Estimated by a model fitted to DFT

P3̄m1 MgCl₂(0001)/Fddd Sc₂S₃(001) was studied in estimated r2SCAN+rVV10, where its work of separation equals 0.24 J/m².
Within estimated r2SCAN+rVV10, P63/mmc Mg(0001) on P63mc ZnO(10-10) (remark: this method failed a lab check: work of separation) is found to have a work of separation of 1.82 J/m².
F4̄3m GaAs(110)/I4/mmm Ba₃In₂O₆(001) was studied in estimated r2SCAN+rVV10, where its work of separation equals 0.39 J/m².
P6/mmm ThNi2(0001) on R-3m Ti5Al2C3(0001) was studied in estimated r2SCAN+rVV10, where its work of separation equals 4.74 J/m².
Within estimated r2SCAN+rVV10, Pnnm PtGe₂(010)/Fm3̄m PbSe(110) (remark: this method failed a lab check: work of separation) is found to have a work of separation of 0.88 J/m².
Within estimated r2SCAN+rVV10, Pnma Ni2Ge(100) on Fm-3m Rh(111) is found to have a work of separation of 3.61 J/m².
Within estimated r2SCAN+rVV10, Fm3̄m CdO(100)/P2/c ZnWO₄(010) is found to have a work of separation of 1.05 J/m².
a Pd(111)/LaGaO₃(120) (orthorhombic perovskite structure) stack was studied in estimated r2SCAN+rVV10 (remark: this method failed a lab check: a work of adhesion's change between two substrates), where its work of separation equals 1.47 J/m².
Within estimated r2SCAN+rVV10, R3̄m BaGeF₆(011̄2)/P3̄m1 MgBe₂N₂(101̄1) is found to have a work of separation of 0.78 J/m².
Within estimated r2SCAN+rVV10, I4/mmm TiAl₃(101)/Pm3̄n Nb₃Sn(100) is found to have a work of separation of 3.53 J/m².
Pnma PtSi(011) on Fm-3m Na2O(111) was studied in estimated r2SCAN+rVV10 (remark: this method failed a lab check: work of separation), where its work of separation equals 1.7 J/m².
Within estimated r2SCAN+rVV10, I4/mcm W₂B(001)/P4/nmm Bi₂OS₂(001) (remark: this method failed a lab check: work of separation) is found to have a work of separation of 2.97 J/m².
I4/mmm TiGa₃(112)/P4₂/nmc ZrO₂(100) was studied in estimated r2SCAN+rVV10 (remark: this method failed a lab check: work of separation), where its work of separation equals 1.3 J/m².
Fm3̄m HoTe(100)/P4₂/mnm CrO₂(101) was studied in estimated r2SCAN+rVV10, where its work of separation equals 2.64 J/m².
P4/mbm YB4(100) on Im-3m Na(100) was studied in estimated r2SCAN+rVV10, where its work of separation equals 1.16 J/m².
Pm-3m YAg(110) on Pbcn Mo2C(111) was studied in estimated r2SCAN+rVV10, where its work of separation equals 3.04 J/m².